These calculated values have been blurred a little, so none is exact.

Applied to Cl on Te's site next to a vacancy of Te in zinc-blende CdTe (F-43m), approximate DFT-r2SCAN gives the metastable (3+/2+) thermodynamic transition level above the valence band edge as 1.0 eV.
The table lists the approximate HSE06 + spin-orbit coupling segregation energy ΔE_seg vs. bulk for Sn for Si in plane 4 (site 1, with 1 Ge and 3 Si as neighbours) at a contact of amorphous Ti0.33(Si,Ge)0.67 on Si0.5Ge0.5, sample 4 as about 0.0 eV.
The approximate r²SCAN (VASP, relaxed) result for the electron barrier height shift of wide sample 3 of the a-Ti0.50(Si,Ge)0.50/Si0.5Ge0.5 contact stack with one Si atom of the amorphous film (site 11, adjacent to 7 Ti and 3 Si) replaced by Sb is -0.05 eV.
For the transfer energy from bulk Si to bulk Si0.5Ge0.5 of the Si0.5Ge0.5/Si(110) interface containing H interstitials (1.19×10¹⁴/cm²) (remark: the alloy is an ordered stand-in), approximate DFT-HSE06 yields 0.06 eV.
For the highest saddle-point energy for solute jumps for vacancy-mediated C diffusion on the O sublattice in indium oxide (Ia-3, No. 206, bixbyite, net charge 0) (remark: r2SCAN's barrier changed by -0.36 eV from the smaller supercell to the larger, so it may not be converged in the cell's size), the approximate DFT-HSE06 value is 1.99 eV.
System: Sb for Si in plane 3 (site 4, with 4 Si as neighbours) at a contact of amorphous Ti0.50Si0.50 on Si, sample 15; functional: approximate HSE06 + spin-orbit coupling; electron barrier height shift: about -0.52 eV.
At the approximate DFT-r2SCAN level, the ΔE_seg (deepest site) for Mo in Ti at 550 K is about -0.59 eV.
When a WSe2(0001) (P63/mmc)/CrI3(0001) (R-3) junction is treated with approximate r²SCAN+rVV10 with HSE06 band edges, the conduction band offset Ec(film) − Ec(substrate) is 0.68 eV.
Note that the approximate r²SCAN+rVV10 with HSE06 band edges conduction band offset Ec(top layer) − Ec(bottom layer) for monolayer MoTeSe stacked on monolayer GaS is about -0.92 eV.
Checked the approximate DFT-r2SCAN barrier to long-range migration in three dimensions for vacancy-mediated S diffusion on the O sublattice in YAG (Ia-3d, No. 230, garnet, doubly positive) and got 2.33 eV.
Based on approximate DFT-HSE06, the Eb (neutral pair from neutral constituents, isolated defects minus complex) for the Al_Ge–F_O center in rutile germanium dioxide is estimated at about 4.1 eV.
Going by approximate DFT-r2SCAN, the (0/−) thermodynamic transition level above the valence band edge for the Ca_Zr–La_Zr center in m-zirconia (remark: the host may rearrange around Ca_Zr–La_Zr(0); the host may rearrange around Ca_Zr–La_Zr(-1)) should be about 0.32 eV.
In the approximate DFT-r2SCAN description of MoZr/a-SiO2 (remark: a learned potential made the glass), the unrelaxed interfacial separation energy per unit area is 1.74 J/m².
[approximate DFT-r2SCAN] The Gibbs free energy of grain boundary segregation for fluorine in gold at 600 K is -0.38 eV.
